Cs3KSnO4 in P63 by ML-r2SCANh → ε_s 8.9
CsLiMg3V3Fe2Br20 in P2/m by ML-r2SCAN+U and HSE06 → ε_s 6.9
LiSrUF8 in I-4 by ML-r2SCAN+U and HSE06 → ε_s 8.8
AlO(NO3) in P61 by ML-r2SCAN → ε_s 3.75
Cs2AgVSe4 in Fddd by ML-r2SCAN and r2SCAN+rVV10 → ε_s 7.4
AgBe2F5 in Cmcm by ML-r2SCAN → ε_s 4.70
V12GePb2O36 in Cmce by ML-r2SCAN → ε_s 22.3
Ga(SiF6)2 in P-1 by ML-r2SCAN+rVV10 and HSE06 → ε_s 4.39
SrCaSnTe3 in Cmcm by ML-r2SCAN+rVV10 and PBEsol+U → ε_s 41.1
CdN2S2 in C2/m by ML-r2SCAN and r2SCAN+rVV10 → ε_s 8.5
Y2Ag2O2TeSe in P4mm by ML-r2SCAN → ε_s 21.5
Lu2SeS2 in P1 by ML-r2SCAN0 → ε_s 12.9
USe2S in P21/m by ML-r2SCAN and r2SCAN+rVV10 → ε_s 19.5
Cs4Rb2Tm2HfO8 in I41/amd by ML-HSE06 → ε_s 12.4
Sr3NdF9 in P4mm by ML-r2SCAN and HSE06 → ε_s 8.2
Rb3Ca2Ag3F15 in P-1 by ML-r2SCAN and r2SCAN+rVV10 → ε_s 7.6
CaAl2S4 in Fddd by ML-r2SCAN → ε_s 9.4
Zr2(SiN2)Br6 in P4/mbm by ML-r2SCAN → ε_s 8.7
Ba3Y2MoO9 in C2/c by ML-r2SCAN → ε_s 39.3
LaCuSnSe3 in P21/m by ML-r2SCAN → ε_s 32.4
Sc3O4Cl in Cmcm by ML-r2SCAN → ε_s 13.4
Lu2CdS4 in I-42d by ML-r2SCAN and r2SCAN+rVV10 → ε_s 17.8
Ta3AlZnSb6O19 in Pc by ML-r2SCANh → ε_s 33.2
Mg3SiTe8 in R-3 by ML-HSEsol → ε_s 14.8
LuGd2Se4F in P4/mmm by ML-r2SCAN → ε_s 22.4
Rb2PdS2 in Immm by ML-r2SCAN and r2SCAN+rVV10 → ε_s 8.4
Th3ZrTa2Nb6O28 in Pca21 by ML-r2SCANh → ε_s 37.5
Mg6GeAu2S6 in Pbcm by ML-r2SCAN and r2SCAN+rVV10 → ε_s 15.3
In2GaAg3Se2S4O24 in P21/m by ML-r2SCAN+U and HSE06 → ε_s 8.3
Cs4HgCdAsP in R3m by ML-r2SCAN and r2SCAN+rVV10 → ε_s 10.3
BaSr(O2)2 in P-1 by ML-r2SCAN → ε_s 14.3
KScTi2O6 in P21/m by ML-PBE0 → ε_s 16.0